At the ML-r²SCAN+U level, cubic F6GaInV in Pn-3m shows a shear modulus μ of 20 GPa.
At the ML-HSE06 level, AgCeMnSe3 in Cmcm shows an estimated band gap Eg of 2.2 eV.
According to ML-r²SCAN+rVV10, monolayer GeS on a Ru(10-10) electrode has an energy per unit area to separate the interface into unrelaxed slabs of 3.8 J m⁻².
At the ML-HSE06 level, La3Mg3AlAg3Sb7 in P-1 shows an estimated band gap Eg of 0.5 eV.